La3Zn2Al (Immm)
functional: ML-r2SCAN meta-GGA
transverse sound speed: 2.05 km/s

MnTe2Pd3Au2 (I4/mmm)
functional: ML-r2SCAN meta-GGA
transverse sound speed: 1.41 km/s

NiRhCuSn (F-43m)
functional: ML-r2SCAN meta-GGA
transverse sound speed: 1.67 km/s

B2AuO3 (Immm)
functional: ML-r2SCAN meta-GGA
transverse sound speed: 2.58 km/s

YMg2HfCu4 (P4/mmm)
functional: ML-r2SCAN meta-GGA
transverse sound speed: 2.44 km/s

PdAg4Zn5 (P4/mmm)
functional: ML-r2SCAN meta-GGA
transverse sound speed: 1.67 km/s

Rb2TlInBr8 (C2/m)
functional: ML-r2SCAN+rVV10
transverse sound speed: 1.22 km/s

Bi3VO7 (P-1)
functional: ML-r2SCAN meta-GGA
transverse sound speed: 1.89 km/s

La9Nd6Mg12Ir2 (Immm)
functional: ML-r2SCAN meta-GGA
transverse sound speed: 1.87 km/s

Hf2Ta3Ag (Imm2)
functional: ML-r2SCAN meta-GGA
transverse sound speed: 1.89 km/s

Lu6SeS4 (C2/m)
functional: ML-r2SCAN meta-GGA
transverse sound speed: 2.29 km/s

Li15Zn4 (I-43d)
functional: ML-r2SCAN meta-GGA
transverse sound speed: 2.31 km/s